Within ML-r2SCAN with HSE06 band edges, the H interstitial (H_i) in PtS (P42/mmc, no. 131) (remark: further charges may be stable) is found to have a (+1/0) charge transition level above the VBM of 1.61 eV.
Within ML-HSE06, Y14Zn4CrSi21Ag28Ru7 (P-4m2) is found to have an estimated band gap of 0.00 eV.